Estimates for ideal, clean interfaces

Formula	Functional	Remark	Work of separation [J/m²]
LaAsTe(001) on top of CaHI(001)	ML-predicted r2SCAN+rVV10	-	0.34
P-3m1 Ag2BaS2(0001) on P-3m1 AgScSe2(10-10)	ML-predicted r2SCAN+rVV10	-	0.56
Fm-3m HgPo(100) on Pnma GeS(100)	ML-predicted r2SCAN+rVV10	this method failed a lab check: work of separation	0.42
Im-3m W(110) on Im-3m Na(110)	ML-predicted r2SCAN+rVV10	-	1.47
Ti8C5(0001) on top of CoSn2(110)	ML-predicted r2SCAN+rVV10	-	3.46
Sr(001) on WO2(100) (tugarinovite structure)	ML-predicted r2SCAN+rVV10	this method has passed no lab check, and failed one on pairs that react	1.59
Y3Ge4(001) on top of Cu3NbS4(110)	ML-predicted r2SCAN+rVV10	this method failed a lab check: work of separation	1.55
Ti(0001) on top of ZnTe(100)	ML-predicted r2SCAN+rVV10	this method failed a lab check: work of separation	2.15
Zr5Si3(10-10) on top of Cs2PtC2(10-10)	ML-predicted r2SCAN+rVV10	this method failed a lab check: work of separation	0.73
Pm-3n W(100) on C2/m NbTe2(10-1)	ML-predicted r2SCAN+rVV10	-	2.11
ilmenite-type CaSnO3(01-12) on top of Si3Ge(210) [diamond structure (310)]	ML-predicted r2SCAN+rVV10	-	1.87
NiSb(10-11) on top of Ta2B(001)	ML-predicted r2SCAN+rVV10	-	3.7
Fm-3m ZrB12(100) on Fm-3m Cu(111)	ML-predicted r2SCAN+rVV10	-	3.01
Ni(100) on top of SrY2O4(001)	ML-predicted r2SCAN+rVV10	this method failed a lab check: work of separation	1.59
NbB(001) on top of Sc2C(0001)	ML-predicted r2SCAN+rVV10	-	3
Fm-3m Rh(110) on F-43m BN(100)	ML-predicted r2SCAN+rVV10	this method failed a lab check: work of separation	3.4